Properties predicted by machine learning for real and hypothetical materials:

| formula | symmetry | system | functional | remark | result |
|---|---|---|---|---|---|
| Pt(111) coating on MoSi2(101) (molybdenum disilicide type) | - | - | ML-r2SCAN+rVV10 | this method failed a lab check | work of separation (WoS) 4.50 J m-2 |
| Cr(110) coating on ZrN(110) (rock salt type) | - | - | ML-r2SCAN+rVV10 | this method failed a lab check | work of separation (WoS) 3.64 J m-2 |
| LaSrPO | P4/nmm | - | ML-HSE06 | - | predicted bandgap 1.25 eV |
| HfN(100) on top of AlGaN2(010) [wurtzite (10-10)] | - | - | ML-r2SCAN+rVV10 | this method failed a lab check | work of interfacial separation 2.26 J m-2 |
| CaSn8 | P-3m1 | (01-11) surface | ML-r²SCAN | - | electron work function 4.15 eV |
| GaBe2AgTe4 | Pc | - | ML-r2SCAN+rVV10 | without LO-TO splitting | highest optical phonon frequency at Γ 473 cm^-1 |
| I4/mmm La2O2Te(103) on P21/c As2Se3(010) | - | - | ML-r2SCAN+rVV10 with HSE06 band edges | - | band offset VBM(La2O2Te) − VBM(As2Se3) 0.89 eV |
| P6/mmm NbB2(0001) on Fm-3m SrS(100), fit 2 | - | - | ML-r2SCAN+rVV10 | this method failed a lab check | work of interfacial separation 1.17 J m-2 |
| K2LiBiAs2 | Cmce | As vacancy | ML-r2SCAN+rVV10 with HSE06 band edges | further charges may be stable | acceptor level (0/-) above Ev 0.85 eV |
| Au4LaCa3 | Im-3m | - | ML-r²SCAN | - | free-carrier plasma frequency 5.45 eV |
| Ti0.7Sc0.3O1.13N0.48/SiGe | - | - | ML-r2SCAN with hybrid band edges | a learned potential made the glass; this method failed a lab check | band offset CBM(Ti0.7Sc0.3O1.13N0.48) − CBM(SiGe) 0.37 eV |
| ZrN on Si(001) | - | - | ML-r2SCAN with HSE06 band edges | this method failed a lab check | Ec − EF at the interface 0.49 eV |
| HoP2Ru2W | I4mm | - | ML-r²SCAN | - | shear modulus 93 GPa |
| CaF2 | P-62m | (11-21) surface plane | ML-r²SCAN | - | surface energy γ 0.68 J m-2 |
| Zn3HgMg8Te12 | P1 | - | an ML model of an optimally tuned hybrid with spin-orbit coupling | - | predicted bandgap 2.90 eV |
| V5Ag3O14 | P31m | - | ML-r²SCAN | - | electronic dielectric constant 6.40 |